According to ML-r²SCAN+rVV10, BiPr5As4 (space group R-3m) (remark: probably metallic, and in good metals electrons carry most of the heat) has a minimum lattice contribution to the thermal conductivity of 0.548 W/m·K.

At the ML-DFT (r2SCAN) level, MnWRh2 (space group Pmn21) (remark: probably metallic, and in good metals electrons carry most of the heat) shows a minimum lattice contribution to the thermal conductivity of 1.03 W/m·K.

According to ML-DFT (r2SCAN), Nb2RuCoCa (space group I-4m2) (remark: probably metallic, and in good metals electrons carry most of the heat) has a minimum lattice contribution to the thermal conductivity of 0.780 W/m·K.

According to ML-DFT (r2SCAN), Pt6La6P17 (space group I-43m) (remark: probably metallic, and in good metals electrons carry most of the heat) has a minimum lattice contribution to the thermal conductivity of 0.821 W/m·K.

According to ML-DFT (r2SCAN), ordered Ta0.625Nb0.375 (space group P4/mmm) (remark: probably metallic, and in good metals electrons carry most of the heat) has a minimum lattice contribution to the thermal conductivity of 0.664 W/m·K.

According to ML-DFT (r2SCAN), Sr4Rh3N5 (space group C2/m) (remark: probably metallic, and in good metals electrons carry most of the heat) has a minimum lattice contribution to the thermal conductivity of 0.818 W/m·K.

According to ML-DFT (r2SCAN), Sn2CoLa6 (space group Amm2) (remark: probably metallic, and in good metals electrons carry most of the heat) has a minimum lattice contribution to the thermal conductivity of 0.376 W/m·K.

At the ML-DFT (r2SCAN) level, PdNi3Y4 (space group Pm) (remark: probably metallic, and in good metals electrons carry most of the heat) shows a minimum lattice contribution to the thermal conductivity of 0.588 W/m·K.